Surrogate-model predictions

Task: estimate the estimated HSE06 result for the Zr_Hf–F_i pair in polar orthorhombic HfO2 (Pca21).
Answer: binding energy of the complex (neutral pair from neutral constituents, positive = bound) 0 eV

Q: What does ML-HSE06 give for the I_O–v_La pair in hexagonal La2O3 (P-3m1)?
A: The binding energy of the complex ((I_O-v_La)[-4] formed from I_O[-1] + v_La[-3], positive = bound) is 1.27 eV.

Task: estimate the ML-HSE06 result for the Cu_i–Fe_i pair in alpha-quartz SiO2 (P3221) (remark: shallow levels aren't counted).
Answer: charge-state transition level (0/-1) referenced to the VBM 5.74 eV

Task: estimate the ML-HSE06 result for Ca on Al's site next to Si on Al's site in theta-Al2O3 (C2/m) (remark: shallow levels aren't counted).
Answer: charge-state transition level (0/-2) referenced to the VBM 6.52 eV

Q: What does surrogate HSE06 give for the Al_Si–F_C pair in 4H-SiC?
A: The binding energy of the complex ((Al_Si-F_C)[+2] formed from Al_Si[-1] + F_C[+3], positive = bound) is 2.29 eV.

Q: What does ML-predicted HSE06 give for the Ca_Hf–Cu_Hf pair in HfZrO4 (Pc) (an ordered alloy)?
A: The binding energy of the complex ((Ca_Hf-Cu_Hf)[-4] formed from Ca_Hf[-2] + Cu_Hf[-2], positive = bound) is -0.26 eV.

Q: What does ML-predicted HSE06 give for the v_Ga–F_i pair in beta-Ga2O3 (C2/m)?
A: The binding energy of the complex (Fermi energy at the conduction band edge, positive = bound) is -0.46 eV.

Q: What does ML-HSE06 give for the Cr_i–H_i pair in diamond cubic Si (remark: shallow levels aren't counted)?
A: The charge-state transition level (+1/0) referenced to the VBM is 0.24 eV.

Task: estimate the estimated HSE06 result for the Nb_Al–W_Al pair in wurtzite AlN (P63mc) (remark: shallow levels aren't counted).
Answer: charge-state transition level (0/-1) under the CBM 0.95 eV

Task: estimate the estimated HSE06 result for the As_Ga–B_Ga pair in alpha-GaN.
Answer: binding energy of the complex ((As_Ga-B_Ga)[0] formed from As_Ga[0] + B_Ga[0], positive = bound) 0.49 eV

Task: estimate the ML-estimated r2SCAN result for the Cl–vacancy pair moving on the O sublattice in ZrO2 (P42/nmc) (tetragonal, q=+3).
Answer: migration barrier 1.24 eV

Task: estimate the ML-HSE06 result for a Be interstitial complexed with a vanadium interstitial in C (Fd-3m).
Answer: binding energy of the complex ((Be_i-vanadium_i)[+2] formed from Be_i[+1] + vanadium_i[+1], positive = bound) 0.42 eV